# Estimates from a network trained on simulations (not first-principles results)

[ML-r2SCAN, quasi-harmonic to first order] Li3Nb3Mo4Be20 (Imm2): r2SCAN-calculated average linear thermal expansivity at T = 300 K = 8 ×10⁻⁶ K⁻¹
[ML-r2SCAN meta-GGA] Si (111) with a NbH₂ overlayer: interfacial energy = 0.9 J/m^2
[ML-r2SCAN+rVV10] amorphous SrO-TiO₂ (molar ratio 84:16) (remark: a learned potential made the glass): modulus of elasticity = 56 GPa
[ML-r2SCAN meta-GGA] In₁₃La₃MgSiSr₆ (#164): formation energy from the elements = -0.5 eV atom⁻¹
[ML-r2SCAN+rVV10] Ge₅In₃Sb₄Se₄ (#6): bare plasma frequency ω_pl = 2.0 eV
[ML-r2SCAN meta-GGA] amorphous SiO₂/HfO₂ stack with an oxide layer whose cations are 50% aluminum and 50% vanadium (remark: a learned potential made the glass; this method failed a lab check; the HfO2 is largely crystalline): V_t shift = 0.03 V
[ML-r2SCAN meta-GGA] AlLaO₄Ra (#19), T = 300 K: monoisotopic lattice thermal conductivity = 2.0 W/m-K
[ML-r2SCAN meta-GGA] InTaTi₃Zn (#216): bare plasma frequency ω_pl = 2.1 eV
[ML-r2SCAN and r2SCAN+rVV10] InS₆Tl₃ (#12): static dielectric constant κ = 30
[ML-r2SCAN and r2SCAN+rVV10] ordered Mg₀.₂₅Zn₀.₇₅S (#215): static dielectric constant κ = 8
[ML-r2SCAN+rVV10 with HSE06 band edges] ordered Cd₀.₈Zn₀.₂Te (#160), Li incorporated on the Zn sublattice (remark: further charges may be stable): (0/−1) acceptor level above the valence band = 0.1 eV
[an ML model of the study of adsorption in HSE06+D4 (starting from r2SCAN's structures)] NiTh(211) (#225): adsorption energy ΔE_O calculated with HSE06+D4 = -2.9 eV
[ML-r2SCAN meta-GGA] Pd₇Yb₂ (#166): formation energy from the elements = -0.6 eV atom⁻¹
[ML-r2SCAN+rVV10 with HSE06 band edges] BaPdS₂ (110) covered by Cu₂HgGeS₄ (110): VBO (Cu₂HgGeS₄ − BaPdS₂) = -0.1 eV
[ML-r2SCAN+rVV10] Bi₂O₁₂Te₂V₂ (#2): formation energy from the elements = -1.8 eV atom⁻¹
[ML-r2SCAN meta-GGA] GaLaMnS₄ (#62): shear modulus G = 28 GPa
[an ML model of a learned potential] amorphous Si₀.₅₅Sr₀.₂₃Y₀.₂₂O₀.₉N₀.₅₁: volumetric mass density = 3.8 g cm⁻³
[ML-r2SCAN meta-GGA] GdAgHf2O6 (Pmn21), (010) surface: IP = 5.9 eV
[ML-r2SCAN meta-GGA] LaAu2Al2 (P4/nmm), (102) surface: vacuum work function = 3.8 eV
[ML-r2SCAN with HSE06 band edges] ZnO (0001) with a Be₄B overlayer (remark: this method failed a lab check): Schottky barrier height for electrons = -0.9 eV
[ML-r2SCAN meta-GGA] KNa11BiCu3O16 (P1): estimated energy gap = 0.7 eV
[an ML model of a dielectric-dependent hybrid + spin-orbit coupling] β-Al0.75In0.5Ga0.75O3/β-Al1.25In0.5Ga0.25O3 on β-Ga2O3(001) (remark: this method failed a lab check): VBO (β-Al₀.₇₅In₀.₅Ga₀.₇₅O₃ − β-Al₁.₂₅In₀.₅Ga₀.₂₅O₃) = 0.2 eV
[ML-r2SCAN meta-GGA] As₃Hf₉Mo₄Se₄ (#35): incompressibility = 131 GPa
[ML-r2SCAN+rVV10 with HSE06 band edges] monolayer BiOCl on Tl(0001) (remark: this method failed a lab check): Schottky barrier height for electrons = -0.4 eV
[ML-r2SCAN with hybrid band edges] a-Zr₀.₉Si₀.₁O₁.₂₂N₀.₅₂/ML MoSe₂ (remark: a learned potential made the glass; this method failed a lab check): CBO (Zr₀.₉Si₀.₁O₁.₂₂N₀.₅₂ − MoSe₂) = 1.2 eV
[ML-r2SCAN+rVV10] SeSiTe (#14): estimated energy gap = 1.9 eV
[ML-r2SCAN meta-GGA] AsO₁₂P₃Pd(101̄4) (#148): IP = 8.1 eV
[ML-r2SCAN with HSE06 band edges] MoN on O-terminated diamond(110) (remark: this method failed a lab check): Schottky barrier height for electrons = 3.4 eV
[ML-HSE06 hybrid DFT] amorphous Si₀.₅₅La₀.₂₂Ti₀.₂₃O₀.₉₆N₀.₆₂ (remark: a learned potential made the glass): estimated band gap E_g including band-tail states = 3.3 eV
[ML-r2SCAN+rVV10] amorphous Te₅₁Si₄₂Se₇ (remark: a learned potential made the glass): modulus of elasticity = 21 GPa
[ML-HSE06 hybrid DFT] AgBi₂Te₅Y (#12): estimated energy gap = 1.0 eV
[ML-r2SCAN+rVV10] SrF₂ (110) covered by NiFe₂O₄ (100) [spinel (110)] (remark: this method failed a lab check): work of separation = 0.9 J/m^2